Estimated by a model fitted to DFT

surrogate HSE06 predicts that the silver–cobalt complex (Ag(Si)–Co(i)) in diamond cubic Si (remark: shallow levels aren't counted) has a (+/0) donor level above the valence band of 0.39 eV.
ML-HSE06 predicts that the fluorine–vacancy complex (F(N)–V(N)) in wurtzite GaN has an E_bind for Fermi energy at the valence band edge (> 0 is attractive) of -1.54 eV.